These calculated values have been blurred a little, so none is exact

| Formula | Space group | System | Theory | Remark | Result |
|---|---|---|---|---|---|
| α-Al2O3 | - | carbon replacing an oxygen atom next to hafnium at an aluminum site | approximate HSE06 | - | binding energy associated with C_O(+1) + Hf_Al(+1) → C_O–Hf_Al(+2) -0.18 eV |
| monoclinic HfO2 | - | N atom at an interstitial site beside Ta at a Hf site | approximate HSE06 | Ta_Hf–N_i can rearrange into a lower defect; N_i can rearrange into a lower defect | binding energy associated with Ta_Hf(+1) + N_i(+2) → Ta_Hf–N_i(+3) -0.21 eV |
| monoclinic ZrO2 | - | 1NN complex of the Y_Zr substitutional defect with substitutional Y on the Zr site | approximate HSE06 | - | (0/-2) level measured from the valence band maximum 1.16 eV |
| 3C-SiC | F-43m | Si vacancy as a nearest neighbour of a vacant Si site | approximate HSE06 | v_Si–v_Si(0) can rearrange into a lower defect; v_Si can rearrange into a lower defect | binding energy for v_Si(0) + v_Si(0) → v_Si–v_Si(0) 0.03 eV |
| wurtzite GaN | - | As on N's site next to C on N's site | approximate HSE06 | - | binding energy of the complex formed via As_N(0) + C_N(0) → As_N–C_N(0) 0.41 eV |
| h-BN | P63/mmc | C on N's site next to O on N's site | approximate HSE06 | - | binding energy (positive if they attract) (C_N(-1) + O_N(+1) → C_N–O_N(0)) 1.76 eV |